All results below come from a machine-learned surrogate that estimates what the named method would give; none is a calculation or measurement. Some random noise has been added.

For the (Mg$_{Si}$–W$_{i}$) defect complex in zinc-blende SiGe (long-range-ordered alloy), we find the ML-predicted HSE06 binding energy E$_b$ (isolated defects minus complex) for neutral pair from neutral constituents to be about 1.7 eV.
The ML-predicted HSE06 functional places the E_bind (positive if bound) for neutral defects for the As–Sc complex (As_Si–Sc_i) in elemental silicon (Si) at about 0.3 eV.
Result for the vacancy-centred B2PV cluster in α-germanium, ML-predicted HSE06 level, total binding energy (fully separated minus clustered, neutral charge states throughout): 1.7 eV.
[ML-predicted HSE06] The stepwise interstitial binding energy for interstitial Pt added to the P4V complex in Ge (remark: all defects neutral) is 3.7 eV.
Using ML-predicted HSE06, we find that the binding energy of the complex (positive if bound) for neutral pair from neutral constituents for the (Cr_{i}–Sn_{Ge}) defect complex in zinc-blende SiGe (chemically ordered alloy) is 0.7 eV.
The table lists the ML-predicted r2SCAN+rVV10 relaxed work of adhesion for OsO2 (110) coated with Ru (0001), with 8.3 atoms/nm² of F at the boundary (remark: this method has passed no lab check, and failed one on pairs that react) as about 1.59 J/m^2.
If ML-predicted r2SCAN+rVV10 is used for YF3 (010) coated with NiAl (110), with Zr at a coverage of 0.56 ML at the boundary (remark: this method failed a lab check: a work of adhesion's change between two substrates), the resulting film-substrate work of separation (including relaxation, with the impurity remaining on the surface where it is more stable) is 1.1 J/m^2.
The short answer is that the ML-predicted r2SCAN dopant segregation energy (positive if the dopant prefers the semiconductor interior to every interface site) for BaSi6 on Si (001) with a single H interstitial at the interface (remark: an idealized interface) is about -1.5 eV.
For the segregation energy per atom (most stable interface position minus a position inside the semiconductor) for Ga on the Ge sublattice located at the Ge (001)/ScRu boundary (remark: an idealized interface), the ML-predicted r2SCAN value is -0.6 eV.
This section concerns the Nb_Cu-Sc_Cu associate in cuprous oxide (Pn-3m), whose binding energy (isolated defects minus complex) for neutral defects in ML-predicted HSE06 is 1.4 eV.
Modelling the Be–Zr complex (Be_Ge–Zr_i) in Ge with ML-predicted HSE06, one finds that the binding energy for neutral defects (energy cost of separating the pair) is 1.9 eV.
